Surrogate-model predictions

P21/c MoO2(010) on R-3m Al4C3(0001) was studied in ML-estimated r2SCAN+rVV10 (remark: this method failed a lab check: work of separation), where its ideal work of separation (W_sep) equals 1.16 J/m².
NdAlO3(11-20)/YNiSb(110) was studied in ML-estimated r2SCAN+rVV10, where its ideal work of separation (W_sep) equals 1.43 J/m².